Approximate values: calculated results with some random noise added.

Entry for diffusion of interstitial bromine in WS$_2$ (P6$_3$/mmc, #194, bulk 2H, q = -1) (remark: r2SCAN's barrier changed by -0.40 eV from the smaller supercell to the larger, so it may not be converged in the cell's size): approximate HSE06 hybrid DFT migration barrier (within the (0 0 1) plane) = 1.36 eV.
With approximate HSE06 hybrid DFT, the binding energy (positive if they attract) (between neutral defects) for V$_\text{Ge}$–Sb$_\text{Si}$ in zinc-blende SiGe (ordered alloy structure) (remark: Sb_Si–v_Ge(0) can rearrange into a lower defect; Sb_Si–v_Ge can rearrange into a lower defect; v_Ge(0) can rearrange into a lower defect) is about 1.7 eV.
The approximate r²SCAN with HSE06 band edges value of the electron barrier for Er$_5$Si$_3$ on Si (111), with segregated P (remark: this method failed its lab check; 4f levels left out) is 0.23 eV.
[approximate r²SCAN (VASP, unrelaxed)] The segregation energy from the bulk for P_Si at the a-Ti$_{0.50}$Si$_{0.50}$/Si contact (sample 26, plane 2, site 2, neighbours: 1 Ti, 4 Si) is -0.3 eV.
The approximate r2SCAN meta-GGA prediction for the energy relative to the main interface site (in place of Si, in the first atomic layer of Si) of magnesium occupying Ge or Si lattice sites at the interface of Si$_{0.5}$Ge$_{0.5}$ on (111)-oriented silicon (1.95×10¹⁴ cm⁻²) (remark: the alloy is an ordered stand-in) is about 0.26 eV.
Within the approximate HSE06 hybrid DFT approximation, the metastable transition level above valence band (-4/-5) for Ti$_\text{Hf}$–P$_\text{Si}$ in hafnon (HfSiO$_4$) (remark: P_Si–Ti_Hf(-5) may not be converged) takes the value about 7.42 eV.
The binding energy (positive if they attract) (between neutral defects) that approximate HSE06 hybrid DFT assigns to Si on Hf's site next to interstitial O in HfZrO4 (Pc, an ordered alloy) is 1.04 eV.
Next is Hf on Zr's site next to Mg on Zr's site in monoclinic ZrO2 (P21/c), where approximate HSE06 hybrid DFT puts the binding energy (positive if they attract) (between neutral defects) at -0.1 eV.
Approximate HSE06 hybrid DFT predicts the migration barrier (along [0 0 1]) for diffusion of interstitial chromium in SiO$_2$ (P3$_2$21, #154, α-quartz, q = +2, unpaired electrons: 4) to be about 0.5 eV.
The approximate dielectric-dependent hybrid with spin–orbit coupling prediction for the electron barrier from the first layer into the second of the β-Ga$_2$O$_3$/β-(In$_x$Ga$_{1-x}$)$_2$O$_3$ (x = 0.125) interface, pseudomorphic on β-Ga$_2$O$_3$(001) is about -0.08 eV.
For substitutional Mg on the Al, Ga or In site at the In$_{0.5}$Al$_{0.5}$As/In$_{0.5}$Ga$_{0.5}$As(001) heterointerface (1.44×10¹⁴ cm⁻²), the approximate r2SCAN meta-GGA segregation energy (from the interior of In0.5Ga0.5As) is 0.01 eV.
Approximate HSE06 hybrid DFT puts the transition level above valence band (+4/+2) for S on O's site next to a vacancy of O in monoclinic HfO2 (P21/c) (remark: a level of S_O–v_O may be missing) at 2.0 eV.
Evaluating the metastable transition level above valence band (0/-1) for Y$_\text{Zr}$–Sc$_\text{Zr}$ in monoclinic ZrO$_2$ (P2$_1$/c, #14) (remark: the host may rearrange around Sc_Zr–Y_Zr(0)) with approximate r2SCAN meta-GGA gives 0.92 eV.
The entry for diffusion of interstitial antimony in GaN (P6$_3$mc, #186, wurtzite, q = +3) (remark: In r2SCAN another form that isn't compact lies up to 0.1 eV below the one that the barrier counts from) records the approximate r2SCAN meta-GGA migration barrier (within the (0 0 1) plane) as 2.0 eV.
Density functional theory with approximate r2SCAN meta-GGA puts the segregation energy (from the interior of GaAs) for C in place of As at the interface of Al0.25Ga0.75As on GaAs(001) (0.78×10¹⁴ per cm²) at about -0.20 eV.
Approximate r2SCAN meta-GGA unrelaxed work of separation for RhZn on amorphous ZrO2 (remark: a learned potential made the glass): 0.92 J/m².
Approximate HSE06 hybrid DFT metastable transition level below conduction band (0/-1) for Ti on Hf's site next to interstitial N in monoclinic HfO2 (P21/c) (remark: Ti_Hf–N_i can rearrange into a lower defect): 3.03 eV.
